Estimates for ideal, clean interfaces

| Crystal | Theory | Remark | Work of separation [J/m²] |
|---|---|---|---|
| trigonal La2O2S(0001) on a cubic K2PdCl6(111) substrate | ML-r2SCAN+rVV10 | - | 0.7 |
| tetragonal FePt(001) on a hexagonal MoC(10-10) substrate | ML-r2SCAN+rVV10 | - | 5.1 |
| Im-3m Mo(110) on Fd-3m CoAl2O4(100) | ML-r2SCAN+rVV10 | this method failed a lab check: work of separation | 2.5 |
| tetragonal MgAs4(100) on a cubic ZnSe(110) substrate | ML-r2SCAN+rVV10 | - | 0.5 |
| tetragonal Cu2HgGeS4(110) on a pyrochlore La2Zr2O7(110) substrate | ML-r2SCAN+rVV10 | - | 0.7 |
| cubic CoAl(100) on a cubic ZnSe2(100) substrate | ML-r2SCAN+rVV10 | this method failed a lab check: work of separation | 3.4 |
| rhombohedral InF3(11-20) on a rhombohedral MgAl2Se4(0001) substrate | ML-r2SCAN+rVV10 | - | 0.3 |
| F-43m BeTe(111)B on R-3m CdCl2(0001) | ML-r2SCAN+rVV10 | - | 0.1 |